Estimates for ideal, clean interfaces

crystal, method, remark, work of separation [J/m²]
Pt2Si(112)/Sr3Ti2O7(001) junction, estimated r2SCAN+rVV10, this method failed a lab check: work of separation, 1.15